# Predictions of a model fitted to DFT (not calculations)

Crystal & Method & Remark & ΔE$_f$ [eV/atom] \\
\hline
SiAlON glass (30.4 at.% Si, 9.6 at.% Al, 30 at.% O and 30 at.% N) & ML-r2SCAN+rVV10 & a learned potential made the glass & -1.98 \\